Surrogate-model predictions

compound, system, method, complex binding energy (energy released on pairing) for (Y_Hf–Li_i)^{•} from Y_Hf^{×} + Li_i^{•} [eV]
monoclinic HfO2, Li interstitial complexed with Y at the Hf position, ML-estimated DFT-HSE06, 0.13